formula & symmetry & functional & result \\
\hline
monoclinic InAl$_{2}$ & P2/m, #10 & ML-DFT (r2SCAN) & vibrational Helmholtz free energy at 600 K -170 meV/atom \\
tetragonal Mg$_{10}$Mn$_{9}$In$_{2}$Sn$_{3}$ & P4/mmm, #123 & ML-DFT (r2SCAN) & reflectance at 633 nm 64.3 % \\